| compound | space group | case | functional | remark | result |
|---|---|---|---|---|---|
| CsK7Pd4S12 | P-1 | - | ML-r2SCAN | - | hole effective mass mp* 7 mₑ |
| melt-quenched amorphous gallium-nickel-nitrogen (66 at.% Ga, 22 at.% Ni and 12 at.% N) | - | - | ML-r2SCAN | a learned potential made the glass; the modulus is about 15% above a fully relaxed glass's | elastic modulus (E) 90 GPa |
| hexagonal CuAlO2(10-10)/orthorhombic Ag2GeS3(100) heterointerface | - | - | ML-r2SCAN+rVV10 with HSE06 band edges | - | valence band offset Ev(film) − Ev(substrate) -0.1 eV |
| melt-quenched amorphous tin-copper-carbon-hydrogen (6 at.% Sn, 4 at.% Cu, 71 at.% C and 19 at.% H, mass density 2.643 g cm⁻³) | - | - | ML-r2SCAN+rVV10 | a learned potential made the glass | elastic modulus (E) 328 GPa |
| MnNa5OF5 | R3m, rhombohedral | - | ML-r2SCAN+U and HSE06 | - | electronic dielectric constant 2.1 |
| melt-quenched amorphous Ta-Si-O (cation ratio Ta:Si = 63:37) | - | - | ML-r2SCAN+rVV10 | a learned potential made the glass | elastic modulus (E) 78 GPa |
| ordered Ba0.5Ca0.5Se | P4/nmm, tetragonal | - | ML-HSE06 | - | predicted band-gap energy 2.6 eV |
| C10H10F6O | P-1, triclinic | - | ML-r2SCAN+rVV10 | - | hole effective mass mp* 11 mₑ |
| Pa4SnS8 | Imm2, orthorhombic | - | ML-r2SCAN | - | predicted band-gap energy 0.0 eV |
| junction between AlAs0.875Sb0.125 and In0.5625Al0.375Ga0.0625Sb grown on GaAs0.5625Sb0.4375(001) | - | - | ML-HSE06 + spin-orbit coupling | this method failed a lab check | conduction band offset Ec(second layer) − Ec(first layer) 0.1 eV |
| BeGa2GeN4 | P3m1 | (10-10) surface, from the bulk band edges | ML-HSE06 | - | E_vac − E_VBM 6.2 eV |
| melt-quenched amorphous Al35.2Zr7.4Ba3.7O18.2N35.4 | - | - | ML-r2SCAN with HSE06's shift | a learned potential made the glass; this method failed a lab check | predicted E_Tauc 3.6 eV |
| NiFe8Ga7In7CsF48 | P312, trigonal | - | ML-r2SCAN+U and HSE06 | - | static dielectric constant κ 11 |
| amorphous SiO2/HfO2 gate stack with NdO_x dipole layer | - | - | ML-r2SCAN | a learned potential made the glass; this method failed a lab check; the HfO2 is largely crystalline | threshold voltage shift -0.57 V |
| melt-quenched amorphous Si21.1Al10.2P6.4O40.6N21.8 | - | - | ML-r2SCAN with HSE06's shift | a learned potential made the glass; this method failed a lab check | predicted E_Tauc 5.6 eV |
| C6H16Cl2P2Sn | P-1, triclinic | at a temperature of 300 K | ML-r2SCAN+rVV10 | - | phonon thermal conductivity of the isotopically pure crystal 1.0 W/m·K |
| SnPdAs | P21/c, monoclinic | - | ML-r2SCAN+rVV10 | - | shear modulus of elasticity 43 GPa |
| FeAl4Ga5 | P4/mmm | (111) surface | ML-r2SCAN | - | Ead of O using r²SCAN -1.3 eV |
| monoclinic PrCuS2(001)/tetragonal SnO2(110), coincidence cell 2 | - | - | ML-r2SCAN+rVV10 | this method failed a lab check | separation work 1.2 J m-2 |
| Cu7CoGe3Te2S9 | P41, tetragonal | - | ML-r2SCAN | - | formation energy per atom -0.3 eV per atom |
| Fm-3m Ag(110) on Fm-3m BaF2(110) | - | - | ML-r2SCAN+rVV10 | this method failed a lab check | separation work 0.5 J m-2 |
| F-43m VFeSb(110) on R-3m RbLaO2(0001) | - | - | ML-r2SCAN+rVV10 | this method failed a lab check | separation work 0.3 J m-2 |
| Ti3In | I4/mmm, tetragonal | (Ti_In + In_Ti) defect complex, charge: 0 | ML-r2SCAN | - | defect formation energy E_form of a closely spaced antisite pair 1.2 eV |
| cubic GaSb(110)/trigonal Pr2O3(01-11) heterointerface | - | - | ML-r2SCAN+rVV10 with HSE06 band edges | 4f levels left out | valence band offset Ev(film) − Ev(substrate) 3.0 eV |
| Li9Ga2BiSe2S4 | P63/mmc | - | ML-r2SCAN+rVV10 | - | K0 42 GPa |
| melt-quenched amorphous Al-Hf-Si-O (cation ratio Al:Hf:Si = 62:19:19) | - | - | ML-r2SCAN with HSE06's shift | a learned potential made the glass; this method failed a lab check | predicted E_Tauc 6.1 eV |
| Fe3GaHf4 | Pm-3m, cubic | - | ML-r2SCAN, quasi-harmonic to first order | - | direction-averaged linear expansion coefficient αL(300 K) computed with the r2SCAN functional 8 ppm/°C |
| Ca0.5Pb0.5Zr0.75Sn0.25O3/Ba0.5Sr0.5HfO3 on LaInO3(001) | - | - | an ML model of a dielectric-dependent hybrid + spin-orbit coupling | this method failed a lab check | conduction band offset Ec(second layer) − Ec(first layer) 0.3 eV |
| Cu3Au-type Pt3Mg | - | - | ML-MS2 | - | formation energy per atom -0.6 eV per atom |
| orthorhombic SiB3(010) covered by orthorhombic FeAl6(100) | - | - | ML-r2SCAN+rVV10 with HSE06 band edges | this method failed a lab check | electron barrier height 0.7 eV |
| C23H27N3O3S | P1, triclinic | neutral vacant O site, in the oxygen-rich limit | ML-r2SCAN | - | ΔEf 2.1 eV |
| Al2Ca2CsSiP5 | P1, triclinic | Nb substituting for Al | ML-r2SCAN with HSE06 band edges | further charges may be stable | charge-state transition level (0/1−) referenced to the VBM 1.8 eV |